Formula, Space group, System, Theory, Remark, Result
Fm-3m PaN(100) on P4/mmm TiAlN2(001) [rock salt (100)], -, -, ML-r2SCAN+rVV10, this method failed a lab check, work of separation per unit area 2.72 J/m²
Cr3AgBr4Cl6, No. 63, -, ML-HSE06, -, predicted band gap Eg 2.00 eV
ZnSe2, No. 147, temperature: 300, ML-r2SCAN+rVV10, -, mean κ_lat at 300 K with no phonon–isotope scattering (r2SCAN phonon BTE) 1.24 W/m·K
TiSnTe6, No. 12, -, ML-r2SCAN+rVV10, -, formation energy -0.35 eV per atom
SrTi4O10, No. 2, -, "ML-r2SCAN, quasi-harmonic to first order", -, r²SCAN orientation-averaged coefficient of linear thermal expansion at 300 K 7.0 ppm/°C
amorphous La75Hf19Zr6 oxide, -, -, ML-r2SCAN with HSE06's shift, a learned potential made the glass; this method failed a lab check, predicted Tauc band gap 5.11 eV
InAuTiN, No. 129, "neutral nitrogen vacancy (VN), N-rich", ML-r2SCAN, -, formation enthalpy 3.44 eV
LuB, No. 187, -, ML-r2SCAN, -, formation energy -0.45 eV per atom
Sr(XeF2)3(AsF6)2, No. 12, -, ML-r2SCAN+rVV10, -, conduction-band effective mass 2.50 mₑ
amorphous Ta64Ni30Ti6 oxide, -, -, ML-r2SCAN, a learned potential made the glass, static k value 18.0
tetragonal MnPd(001)/trirutile MgSb2O6(100) contact, -, -, ML-r2SCAN+rVV10 with HSE06 band edges, this method failed a lab check, Schottky barrier Φn -0.08 eV
BaCaS2, No. 129, -, ML-HSE06, -, predicted band gap Eg 2.97 eV
La2Pd2S5, No. 87, "(101) face, from the bulk band edges", ML-r2SCAN+rVV10, -, ionisation energy 5.28 eV
Rb2Hg2PdSe4Br10, No. 198, -, ML-HSE06, -, predicted band gap Eg 2.39 eV
AgIrBr3Cl3, No. 164, -, ML-r2SCAN+rVV10, -, formation energy -0.46 eV per atom
ML phosphorene/Ti3C2Cl2, -, -, ML-r2SCAN+rVV10 with HSE06 band edges, this method failed a lab check, Schottky barrier Φn 0.72 eV